Estimates, from a fitted model

# ML-estimated bulk modulus B [GPa]
Cd2Sn | 45.9
CaP2 | 50
Ga(CoMg)2 | 84
DyLa$_4$AsO$_{10}$ | 128
Cd$_2$SiS$_4$ | 47.4
Zn$_2$Eu | 43.0
NiB2 | 241
CrS3 | 48.6
MgB$_2$F$_8$ | 20.3
MoAg$_2$Se$_2$Cl$_{14}$ | 14.2
Tm$_6$SrO$_{10}$ | 151
HoSHg₂ | 64
EuCsRu4As4 | 52
Zr3GeN | 159
Re$_5$Dy$_9$O$_5$ | 129
AlBS | 102
Co$_8$Br$_3$O$_{10}$ | 80
InAsO$_4$ | 88
LiLaCr4O8 | 172
BaS$_2$O$_3$ | 42.2
Zn$_2$MnP | 77
Fe$_4$EuCsP$_4$ | 58
Gd$_{0.9}$Nd$_{0.1}$Pd$_3$B$_{0.44}$ | 145
Fe$_{0.35}$Zr$_{0.65}$F$_{3.5}$ | 48.8